Approximate values from a learned model for real and hypothetical materials.

Crystal, Space group, System, Functional, Mean of the two principal surface stresses (tension positive) [N/m]
kotoite (Mg3(BO3)2), -, (101) surface, ML-r2SCAN+U, -0.44
tetragonal AgPdAuF6, #102, (110) surface, ML-r²SCAN, 0.68
Mn3Al, Pm-3m, (110) surface, ML-r²SCAN, 0.81
tetragonal Zn2SnS4, #121, (101) surface, ML-r2SCAN+rVV10, -0.14
CuNiGe, Pnma, (100) surface, ML-r²SCAN, 0.97
tetragonal Li2VO6, #136, (110) surface, ML-r2SCAN+U, 0.45
TaFeB4, P6/mmm, (10-11) surface, ML-r²SCAN, 3.33
tetragonal SrDy4Ge2, #136, (100) surface, ML-r²SCAN, 0.84
rhombohedral Y5BiP4, #166, (10-11) surface, ML-r²SCAN, 0.39
monoclinic Mg5Ir5Ga2, #6, (102) surface, ML-r²SCAN, 1.90
hexagonal Mg2GeCo, #194, (10-10) surface, ML-r²SCAN, 1.01
triclinic CdC12As2H10Br2, #2, (212) surface, ML-r2SCAN+rVV10, 0.03
trigonal CsRb3K2As2, #156, (11-20) surface, ML-r2SCAN+rVV10, 0.30
monoclinic Os5N2, #15, (001) surface, ML-r²SCAN, 3.07
orthorhombic KAg3O2, #72, (010) surface, ML-r²SCAN, 0.33
Ba2Pd2As, C2/m, (010) surface, ML-r²SCAN, 0.60
tetragonal YCo4Ga4, #137, (101) surface, ML-r²SCAN, 1.13
monoclinic S9MoO25, #5, (10-1) surface, ML-r2SCAN+U, 0.08
orthorhombic YScS3, #62, (001) surface, ML-r²SCAN, 1.35
tetragonal CeIr2Al2, #139, (001) surface, ML-r²SCAN, 0.75
rhombohedral Ba10S3, #166, (10-11) surface, ML-r2SCAN+rVV10, 0.02
YNb3, R-3m, (10-11) surface, ML-r²SCAN, 1.85
rhombohedral V4CrC5, #166, (0001) surface, ML-r²SCAN, -0.53
cubic SrCd3F8, #221, (211) surface, ML-r²SCAN, 1.10
triclinic MgAl6B2TeO16, #2, (001) surface, ML-r²SCAN, 0.97
La3Gd9Mo2O24, Pmc21, (010) surface, ML-r²SCAN, 0.64
Ag2W2O7, P-1, (001) surface, ML-r²SCAN, 0.63
hexagonal LaCu2B, #180, (0001) surface, ML-r²SCAN, 1.22
RbCa2S3, Imm2, (010) surface, ML-r2SCAN+rVV10, 0.22
cubic NiIrCuGa, #216, (100) surface, ML-r²SCAN, 2.60
As3Se4, R-3m, (0001) surface, ML-r2SCAN+rVV10, 0.37
tetragonal Mg5SeTe4, #139, (110) surface, ML-r²SCAN, 1.09